an ML model of the study of a defect (r2SCAN, against HSE06's band edges, with one trapped carrier's self-interaction removed) gives a K substitutional on Ca (K_Ca) in CaHgO₂ (R3̄m) (remark: further charges may be stable) a defect formation energy at mid-gap under the most favorable growth conditions of 1.19 eV.
ML-r2SCAN+rVV10 with HSE06 band edges predicts that a Li substitutional on Cd (Li_Cd) in CdInSbTe (R3m) (at the allowed chemical potentials that minimize its formation energy) (remark: further charges may be stable) has a defect formation energy E^f for a mid-gap Fermi level of 0.46 eV.
ML-r2SCAN with HSE06 band edges gives B vacancy in SrB4O7 (C2/c) (in the growth that favours it most) (remark: further charges may be stable) a defect formation energy E^f for a mid-gap Fermi level of 0.55 eV.
ML-r2SCAN with HSE06 band edges predicts that a Mg interstitial (Mgᵢ) in Sr₂Mg₃O₅ (P1̄) (at the allowed chemical potentials that minimize its formation energy) (remark: further charges may be stable) has a defect formation energy E^f for a mid-gap Fermi level of 1.11 eV.
ML-r2SCAN with HSE06 band edges predicts that a Mg substitutional on S (Mg_S) in C₂₀H₂₈S₄ (P1̄) (at the allowed chemical potentials that minimize its formation energy) (remark: further charges may be stable) has a defect formation energy E^f for a mid-gap Fermi level of 3.25 eV.
ML-r2SCAN with HSE06 band edges predicts that a Te-site vacancy (V_Te) in BaMgTe₂O₇ (Ama2) (at the allowed chemical potentials that minimize its formation energy) (remark: further charges may be stable) has a defect formation energy E^f for a mid-gap Fermi level of 4.82 eV.
ML-r2SCAN with HSE06 band edges predicts that a Ga substitutional on Ge (Ga_Ge) in Ru₂Ge₃ (Pbcn) (at the allowed chemical potentials that minimize its formation energy) (remark: further charges may be stable) has a defect formation energy E^f for a mid-gap Fermi level of -0.17 eV.
an ML model of the study of a defect (r2SCAN, against HSE06's band edges) predicts that a Ca interstitial (Caᵢ) in CaAl₂O₄ (Pnma) (remark: further charges may be stable) has a defect formation energy at mid-gap under the most favorable growth conditions of 6.93 eV.
ML-r2SCAN with HSE06 band edges gives a Pd substitutional on Al (Pd_Al) in AgAl₃As₂Se₂ (P4̄m2) (at the allowed chemical potentials that minimize its formation energy) (remark: further charges may be stable) a defect formation energy E^f for a mid-gap Fermi level of 2.25 eV.
ML-r2SCAN+rVV10 with HSE06 band edges gives a Ta substitutional on Mo (Ta_Mo) in MoS₂ (R3m) (at the allowed chemical potentials that minimize its formation energy) (remark: further charges may be stable) a defect formation energy E^f for a mid-gap Fermi level of -0.50 eV.
ML-r2SCAN with HSE06 band edges gives an O-site vacancy (V_O) in ZrAs₈O₁₈ (C2/c) (at the allowed chemical potentials that minimize its formation energy) (remark: further charges may be stable) a defect formation energy E^f for a mid-gap Fermi level of 1.22 eV.
ML-r2SCAN+rVV10 with HSE06 band edges predicts that F on S's site in Se15S9N20O6 (Pmc21) (in the growth that favours it most) (remark: further charges may be stable) has a defect formation energy E^f for a mid-gap Fermi level of 0.90 eV.
ML-r2SCAN with HSE06 band edges predicts that a Li substitutional on Mg (Li_Mg) in Ag₂MgGeS₄ (I4̄) (at the allowed chemical potentials that minimize its formation energy) (remark: further charges may be stable) has a defect formation energy E^f for a mid-gap Fermi level of 0.00 eV.
ML-r2SCAN with HSE06 band edges gives an Al substitutional on Ge (Al_Ge) in CdZnGe₂P₄ (I4̄) (at the allowed chemical potentials that minimize its formation energy) (remark: further charges may be stable) a defect formation energy E^f for a mid-gap Fermi level of -0.01 eV.
ML-r2SCAN with HSE06 band edges predicts that a W substitutional on Ta (W_Ta) in InTaO₄ (P2/c) (at the allowed chemical potentials that minimize its formation energy) (remark: further charges may be stable) has a defect formation energy E^f for a mid-gap Fermi level of -0.64 eV.
ML-r2SCAN with HSE06 band edges predicts that a Ba substitutional on Cs (Ba_Cs) in CsSm(CO₃)₂ (C2/c) (at the allowed chemical potentials that minimize its formation energy) (remark: further charges may be stable) has a defect formation energy E^f for a mid-gap Fermi level of 0.46 eV.
ML-r2SCAN with HSE06 band edges gives a H interstitial defect (Hᵢ) in Ba₃Ti₂O₇ (Fmm2) (at the allowed chemical potentials that minimize its formation energy) (remark: further charges may be stable) a defect formation energy E^f for a mid-gap Fermi level of 0.33 eV.
ML-r2SCAN with HSE06 band edges gives Li on Ca's site in Ca2Sn (Pnma) (in the growth that favours it most) (remark: further charges may be stable) a defect formation energy E^f for a mid-gap Fermi level of 0.03 eV.
ML-r2SCAN with HSE06 band edges predicts that an Al substitutional on Zn (Al_Zn) in ZnGeP₂ (I4̄2d) (at the allowed chemical potentials that minimize its formation energy) (remark: further charges may be stable) has a defect formation energy E^f for a mid-gap Fermi level of 0.33 eV.
ML-r2SCAN with HSE06 band edges gives a Sc substitutional on Ca (Sc_Ca) in Ca₃GeO (Pm3̄m) (at the allowed chemical potentials that minimize its formation energy) (remark: further charges may be stable) a defect formation energy E^f for a mid-gap Fermi level of 0.51 eV.
an ML model of the study of a defect (r2SCAN+rVV10, against HSE06's band edges) gives an As substitutional on Sb (As_Sb) in BiSbO₃ (P2₁/c) (remark: further charges may be stable) a defect formation energy at mid-gap under the most favorable growth conditions of 0.43 eV.
an ML model of the study of a defect (r2SCAN+rVV10, against HSE06's band edges) predicts that As on Se's site in Ca4HgSe5 (R3m) (remark: further charges may be stable) has a defect formation energy at mid-gap under the most favorable growth conditions of 2.02 eV.
ML-r2SCAN with HSE06 band edges gives antisite O on the F sublattice (O_F) in Sb₇O₅F₁₁ (C2) (at the allowed chemical potentials that minimize its formation energy) (remark: further charges may be stable) a defect formation energy E^f for a mid-gap Fermi level of 0.14 eV.
ML-r2SCAN with HSE06 band edges predicts that a Ba-site vacancy (V_Ba) in Ba₂NF (Fd3̄m) (at the allowed chemical potentials that minimize its formation energy) (remark: further charges may be stable) has a defect formation energy E^f for a mid-gap Fermi level of 2.12 eV.